Estimates for ideal, clean interfaces

Q: What does surrogate r2SCAN+rVV10 give for orthorhombic Pt$_3$Ge$_2$(001) on a fcc Pt(111) substrate?
A: The interfacial work of separation is 2.84 J/m².